Surrogate-model predictions

crystal & functional & W_sep [J m⁻²] \\
\hline
orthorhombic LaOS(111)/orthorhombic BaBr₂(001) stack & estimated r2SCAN+rVV10 & 0.5 \\